Output of a DFT surrogate for known or invented materials (not simulated directly).

## Si7Ge6N2O23 [Cmmm]
ML-r²SCAN results
phonon band center: 520 cm^-1

## BaSrNi2P4 [Pmmn]
ML-r²SCAN results
d ln μ/d ln V of the magnetic moment μ: 3.3

## Mg6U4Sn3Ir2Ru6 [R3m]
ML-r²SCAN results
width of the photon-energy range with hyperbolic dispersion: 0.00 eV

## PtPd2Bi2GaMg9 [C2/m]
ML-r²SCAN results
lateral contraction ratio ν: 0.32

## Bi2IrLa4Te [I-4m2]
ML-r²SCAN+rVV10 results
Fermi-level DOS including spin-orbit effects: 0.7 per eV per atom

## RhCuCa2O6 [I4/m]
ML-r²SCAN results
reflectivity (633 nm): 37 %

## Mn2La2Si2N [C2/m]
ML-r²SCAN results
bulk/shear modulus ratio: 1.4

## VLa3CaO8 [Cmcm]
ML-DD-r²SCANH with spin-orbit coupling results
offset of the lowest direct gap above the band gap computed with DD-r²SCANH: 0.03 eV

## V4Tm3TlO16 [Fddd]
ML-r²SCAN results
remark: 4f moments left out
energy change from FM to the most stable non-FM ordering: -1 meV per magnetic atom

## YAlO3 (010) covered by Cu3Au (111)
ML-r²SCAN+rVV10 results
remark: this method failed a lab check
wetting angle: 88 deg

## Pd3AgAl2Na3F22 [C2/m]
ML-r²SCAN results
transverse wave speed c_T: 2.2 km s⁻¹

## Bi2NiNb2CaO10 [C2/c]
ML-r²SCAN+U results
volume magnetization μ_0M: 0.01 T

## HfCaSc2P4 [P2/m]
ML-r²SCAN results
real dielectric function ε_1(633 nm): 7

## Ta4SiTe4 [Pbam], calculated at 300 K
ML-r²SCAN+rVV10 results
C_V: 1.4 MJ/(m³ K)

## Zn4NbTi4La2 [P42mc]
ML-r²SCAN results
mean interband ε″ (800–2500 nm): 44

## HoNaS2 [R-3m]
ML-r²SCAN+rVV10 and r²SCAN results
binding energy E_pol of a hole polaron: 88 meV

## InMn2La2 [P4/mbm]
ML-r²SCAN results
interconnect figure of merit ρλ: 24 ×10⁻¹⁶ Ω m²

## C8H15Cl3HgP2 [Cc]
ML-r²SCAN+rVV10 results
formation energy with SOC: -0.2 eV atom⁻¹

## Cu3Pd2Sr [P6/mmm]
ML-r²SCAN results
CIELAB lightness L*: 77

## Al2Ni2Si [P3m1]
ML-r²SCAN results
product of resistivity and electron mean free path along the most favourable axis: 13 ×10⁻¹⁶ Ω m²

## Ni4Lu2Ac6Ge3O22 [P1]
ML-r²SCAN+U shifted to the HSE06 gap results
optical birefringence (λ → ∞): 0.018

## TaAs3O10 [P-4m2]
ML-r²SCAN+rVV10 results
rate of change of the band gap with pressure: 42 meV/GPa

## ZnCs2Br4 [Pnma]
ML-HSE06 results
predicted band gap with SOC: 5.0 eV

## Pt2Ca [Fd-3m]
ML-r²SCAN results
imaginary dielectric function ε_2 (interband only) at 1.5 eV: 26